Surrogate-model predictions

Crystal, Symmetry, System, Theory, Remark, Result
HfZrO4, Pc, "Be_Hf-Si_O pair, an ordered alloy", ML-predicted HSE06, -, neutral binding energy 6.5 eV
α-Al2O3, -, 1NN complex of one Fe atom in place of a host Al atom with Sr occupying one Al site, ML-HSE06, shallow levels aren't counted, position of the -2/-3 level above the VBM 7.86 eV
InP, F-43m, "Cr migration by the interstitial mechanism, zinc-blende, charge +2", ML-predicted HSE06, -, migration barrier 0.97 eV
w-AlN, -, Ni interstitial paired with one Li atom in place of a host Al atom at nearest-neighbour distance, estimated HSE06, shallow levels aren't counted, 0/-1 level below the conduction band minimum 3.06 eV
3C-SiC, -, substitutional Cl on the C sublattice paired with a Cu interstitial, surrogate HSE06, shallow levels aren't counted, transition level below conduction band (+2/+1) 0.29 eV
cubic Sc2O3, -, Fe substituting for Sc and N at a site normally held by O side by side, ML-predicted HSE06, -, association energy for Fe_Sc(0) + N_O(+1) → Fe_Sc–N_O(+1) 0.96 eV
fluorite-type NiSi2, -, Ge on the Si site paired with a Si vacancy, estimated r2SCAN, -, kinetic barrier to long-range diffusion 1.55 eV
BN, -, "interstitially diffusing Ge, q = +2, zinc-blende", estimated HSE06, -, long-range migration barrier 2.82 eV
α-quartz SiO2, -, sodium atom at an interstitial site paired with a silicon interstitial, ML-HSE06, -, binding energy of the complex formed via Na_i(+1) + Si_i(0) → Na_i–Si_i(+1) 0.65 eV
monoclinic ZrO2, -, nearest-neighbour pair of the Si-on-O substitution and a single Ta atom replacing Zr, ML-predicted HSE06, -, defect-pair binding energy for Si_O(+6) + Ta_Zr(+1) → Si_O–Ta_Zr(+7) -0.79 eV
zinc-blende GaAs, F-43m, Se_As substitutional defect as a nearest neighbour of O on the As sublattice, estimated HSE06, shallow levels aren't counted, +2/0 ionization level above the VBM 0.54 eV
HfO2, Pca21, Mn_i defect and the O interstitial on neighbouring sites, ML-HSE06, -, binding energy for E_F pinned at the conduction band's bottom -0.02 eV
hexagonal La2O3, -, nearest-neighbor pair of a Li_La substitution and substitutional carbon on the oxygen sublattice, ML-predicted HSE06, shallow levels aren't counted, thermodynamic +4/+2 level above the valence band 2.79 eV
bixbyite In2O3, Ia-3, S occupying one O site next to an extra Co atom between lattice sites, estimated HSE06, -, binding energy (attraction positive) for S_O(+2) + Co_i(+2) → S_O–Co_i(+4) -1.1 eV
diamond cubic Si, Fd-3m, single Ag atom replacing Si next to Zn occupying one Si site, ML-predicted HSE06, shallow levels aren't counted, E(+1/0) − E_VBM 0.09 eV
"In0.5Ga0.5As, with In and Ga in alternate (001) planes (the real alloy is mostly random)", -, nearest-neighbor pair of interstitial chromium and an As_In substitution, ML-HSE06, -, pair binding energy for a Fermi level at the valence band's top 0.03 eV